Calculated results with some random noise added

monoclinic HfO2, Nb_Hf substitution next to the O vacancy by approximate HSE06 -> binding energy of the neutral pair 1.17 eV
cubic BN, 1NN complex of the O_N substitutional defect with Mg substituting for B by approximate HSE06 -> binding energy (positive if they attract) (Mg_B(-1) + O_N(+1) → Mg_B–O_N(0)) 1.61 eV
bixbyite In2O3, nearest-neighbour pair of substitutional Sn on the In site and substitutional N on the O site by approximate HSE06 -> binding energy of the +1 complex 0.11 eV
low quartz (SiO2), magnesium substituting for silicon beside an As_Si substitution by approximate HSE06 (remark: the host may rearrange around As_Si–Mg_Si(+2); the host may rearrange around Mg_Si(+1); a lower state of Mg_Si(+1) may be missing) -> energy gain upon As_Si(+1) + Mg_Si(+1) → As_Si–Mg_Si(+2) 0.51 eV
β-Ga2O3, nearest-neighbor pair of an O_i interstitial and an O interstitial by approximate HSE06 -> binding energy (positive if they attract) (O_i(0) + O_i(0) → O_i–O_i(0)) 0.51 eV
HfZrO4 (space group Pc), 1NN complex of Al substituting for Hf with Sc on the Hf sublattice, an ordered alloy by approximate HSE06 -> pair binding energy for a Fermi level at the conduction band's bottom -0.04 eV
wurtzite GaN, complex of cadmium replacing a gallium atom and an extra, interstitial gallium atom by approximate HSE06 -> energy lowering upon pairing, Cd_Ga(-1) + Ga_i(+3) → Cd_Ga–Ga_i(+2) 2.22 eV
diamond cubic Si, substitutional Au on the Si site next to a single H interstitial by approximate HSE06 -> energy gain upon Au_Si(-1) + H_i(-1) → Au_Si–H_i(-2) 1.62 eV
rutile GeO2, Ga on Ge's site next to Ga on Ge's site by approximate HSE06 -> charge-conserving binding energy for Ga_Ge(0) + Ga_Ge(0) → Ga_Ge–Ga_Ge(0) 0.41 eV
zinc-blende GaP (space group F-43m), cadmium atom occupying a gallium site next to cadmium substituting for gallium by approximate HSE06 -> neutral binding energy 0.07 eV
α-Al2O3, C at a site normally held by O in the first coordination shell of a single Hf atom replacing Al by approximate HSE06 (remark: C_O–Hf_Al(+7) may not be converged; the host may rearrange around C_O–Hf_Al(+7); C_O(+6) may not be converged) -> binding energy for E_F pinned at the valence band's top -1.84 eV
wurtzite ZnO, Li_Zn-Na_Zn pair by approximate HSE06 (remark: a level of Li_Zn(0) may be missing; Li_Zn probably holds its hole too weakly here; a level of Na_Zn may be missing) -> binding energy when E_F lies at the valence band's top 0.67 eV
zircon, ZrSiO4, F on O's site next to P on Si's site by approximate HSE06 -> binding energy (positive if they attract) (F_O(+1) + P_Si(+1) → F_O–P_Si(+2)) -1.07 eV
zinc-blende SiGe, C atom occupying a Si site paired with substitutional Sb on the Si sublattice, an ordered alloy by approximate HSE06 (remark: C_Si–Sb_Si(+1) can rearrange into a lower defect; C_Si(0) can rearrange into a lower defect) -> complex binding energy with E_F at mid-gap 0.51 eV
wurtzite AlN, Ca_Al substitutional defect as a nearest neighbour of the Y-on-Al substitution by approximate HSE06 -> binding energy of the complex formed via Ca_Al(+1) + Y_Al(0) → Ca_Al–Y_Al(+1) 0.24 eV
molybdenite (MoS2) (space group P63/mmc), N occupying one S site with substitutional Ta on the Mo site as its nearest neighbour by approximate HSE06 -> binding energy for E_F pinned at the conduction band's bottom -0.17 eV